ML-hybrid DFT (HSE06) predicts that ZnBe₂Te₃ in P3₁, No. 144 has an estimated band gap Eg of 2.80 eV.

ML-r2SCAN+rVV10 predicts that Ca₃Al₂O₆ in R-3m, No. 166 has a CBM effective mass of 0.48 m_0.

ML-DFT (r2SCAN) predicts that SrY₂F₈ in C2/m, No. 12 has an ε(0) of 10.1.

ML-DFT (r2SCAN) predicts that Sc₃Ti₃V₆Cu₅Ni in R-3m, No. 166 has an E_f of -0.08 eV per atom.

ML-r2SCAN+rVV10 with HSE06 band edges gives I41/amd YSi2(001) on P-3m1 La2O3(01-11) (remark: this method failed a lab check) a ΦBn of 1.88 eV.

ML-DFT (r2SCAN) predicts that Zr₆Ni₇Sn₇Pt₃Au₂ in R32, No. 155 has a bulk modulus of 147 GPa.

ML-DFT (r2SCAN) predicts that La₂Na₂O₂TeSe in P4mm, No. 99 (absolute temperature 300 K) has a lattice thermal conductivity without isotope scattering of 3.4 W/m-K.

ML-DFT (r2SCAN) predicts that amorphous Ba46Au45W9 oxide (remark: a learned potential made the glass) has a dielectric constant κ (static) of 13.3.

ML-r2SCAN+rVV10 predicts that TcClSe₃ in Cc, No. 9 has a CBM effective mass of 2.01 m_0.

ML-hybrid DFT (HSE06) predicts that a substitutional Mg impurity at the Al site (Mg_{Al}) in AlN in P6₃mc, No. 186 (remark: further charges may be stable) has a (0/-1) defect level above the top of the valence band of 0.69 eV.

ML-r2SCAN with HSE06's shift gives amorphous La74Mo26 oxide (remark: a learned potential made the glass; this method failed a lab check) an estimated Eg (Tauc) of 4.07 eV.

ML-DFT (r2SCAN) gives the (10-10) face of Ac₄NSe₃I₃ in P6₃mc, No. 186 a surface formation energy of 0.36 J/m².

ML-r2SCAN+rVV10 with HSE06 band edges predicts that RuAl(110) on a Ti-terminated PbTiO₃(100) substrate has a ΦBn of 0.73 eV.

ML-DFT (r2SCAN) gives WCo3Ge2 in P4/mmm an estimated band gap Eg of 0.00 eV.

ML-r2SCAN on a learned potential's paths gives migration of the O vacancy in Bi₂PoO₄Se in P4/mmm, No. 123 (ion charge: -2, path: the easiest) a migration barrier of 0.36 eV.

ML-r2SCAN+U predicts that the (001) face of Ca₂PtO₄ in I4₁/acd, No. 142 has a surface formation energy of 1.13 J/m².